Machine-learning estimates, not calculations

orthorhombic TiB(001) deposited on rhombohedral SrSn2As2(0001)
functional: ML-r2SCAN+rVV10
work of separation: 1.71 J m-2

tetragonal Sn(101) deposited on tetragonal Mo3B2(110)
functional: ML-r2SCAN+rVV10
work of separation: 3.18 J m-2

Ia-3 Y2O3(110) on Pm-3m LaAlO3(110)
functional: ML-r2SCAN+rVV10
work of separation: 1.7 J m-2

Imm2 Cu2SnTe3(010) on P63/m Nb3Se4(10-10)
functional: ML-r2SCAN+rVV10
work of separation: 0.95 J m-2

Pn-3m SiC2N4(110) on P42/mnm MnF2(100)
functional: ML-r2SCAN+rVV10
work of separation: 0.47 J m-2

cubic YP(100) deposited on orthorhombic Ir3Si4(100)
functional: ML-r2SCAN+rVV10
work of separation: 1.54 J m-2

monoclinic Pt3Si(10-1) deposited on cubic Nb(110)
functional: ML-r2SCAN+rVV10
work of separation: 4.58 J m-2

cubic Cr(110) deposited on tetragonal TiGa3(112)
functional: ML-r2SCAN+rVV10
work of separation: 3.43 J m-2

cubic Nb3Al2C(100) deposited on tetragonal MnGa(001)
functional: ML-r2SCAN+rVV10
work of separation: 3.8 J m-2

tetragonal TiAl3(001) deposited on SiC(100) (F-43m)
functional: ML-r2SCAN+rVV10
remark: this method failed a lab check: work of separation
work of separation: 4.95 J m-2

cubic YPt2(100) deposited on cubic SrF2(110)
functional: ML-r2SCAN+rVV10
remark: this method failed a lab check: work of separation
work of separation: 1.16 J m-2

Fm-3m Ni(100) on Pnma SrGd2O4(001)
functional: ML-r2SCAN+rVV10
remark: this method failed a lab check: work of separation
work of separation: 1.47 J m-2

hexagonal Ho(10-11) deposited on hexagonal Ti5Si3(0001)
functional: ML-r2SCAN+rVV10
work of separation: 2.95 J m-2

tetragonal Mo2B(001) deposited on hexagonal WC(10-10)
functional: ML-r2SCAN+rVV10
work of separation: 6.21 J m-2

cubic ZrN(100) deposited on hexagonal SrAg5(11-21)
functional: ML-r2SCAN+rVV10
work of separation: 1.48 J m-2

I4/mmm NbPd3(112) on Im-3m V(111)
functional: ML-r2SCAN+rVV10
work of separation: 4.1 J m-2

hexagonal WN(10-12) deposited on cubic CuI(110)
functional: ML-r2SCAN+rVV10
remark: this method failed a lab check: work of separation
work of separation: 1.93 J m-2

trigonal SiTe2(0001) deposited on hexagonal Nb3S4(10-10)
functional: ML-r2SCAN+rVV10
work of separation: 1.46 J m-2

hexagonal RhTe(10-10) deposited on orthorhombic LaFeO3(100)
functional: ML-r2SCAN+rVV10
remark: this method failed a lab check: work of separation
work of separation: 0.47 J m-2

hexagonal WC(10-10) deposited on cubic HfIr3(100)
functional: ML-r2SCAN+rVV10
work of separation: 6.6 J m-2

NiAl(110) on top of Zr-terminated orthorhombic perovskite-structured CaZrO3(010)
functional: ML-r2SCAN+rVV10
remark: this method failed a lab check: a work of adhesion's change between two substrates
work of separation: 1.27 J m-2

Pd(111) on top of fluorite-structured SrF2(110)
functional: ML-r2SCAN+rVV10
remark: this method failed a lab check: a work of adhesion's change between two substrates
work of separation: 0.58 J m-2

C2/c Y2SiO5(11-1) on P-1 In4Sn3O12(001)
functional: ML-r2SCAN+rVV10
work of separation: 1.74 J m-2

Im-3m Li(110) on Fm-3m YSe(100)
functional: ML-r2SCAN+rVV10
work of separation: 0.71 J m-2

orthorhombic Pd3S(001) deposited on orthorhombic BaAu2P4(001)
functional: ML-r2SCAN+rVV10
remark: this method failed a lab check: work of separation
work of separation: 2.18 J m-2

cubic Cs(100) deposited on cubic TbHg(111)
functional: ML-r2SCAN+rVV10
work of separation: 0.69 J m-2

Pm-3m HoHg(110) on Fm-3m GeTe(110)
functional: ML-r2SCAN+rVV10
remark: this method failed a lab check: work of separation
work of separation: 1.61 J m-2

rhombohedral NaInSe2(10-14) deposited on cubic Na2S(111)
functional: ML-r2SCAN+rVV10
work of separation: 0.39 J m-2

K(110) on top of TiSi2(010) (C49 type)
functional: ML-r2SCAN+rVV10
remark: this method has passed no lab check, and failed one on pairs that react
work of separation: 0.97 J m-2

monoclinic Ta2Se3(10-1) deposited on hexagonal PdTe(10-10)
functional: ML-r2SCAN+rVV10
work of separation: 0.45 J m-2

Fm-3m ThN(111) on I4/mmm TiH2(112)
functional: ML-r2SCAN+rVV10
work of separation: 2.4 J m-2

hexagonal V2AlC(0001) deposited on hexagonal SrPd5(0001)
functional: ML-r2SCAN+rVV10
work of separation: 4.81 J m-2